Estimated by a model fitted to DFT

GaF3(10-14)/LaFeO3(100) stack by ML-predicted r2SCAN+rVV10 => interfacial work of separation 1.69 J m-2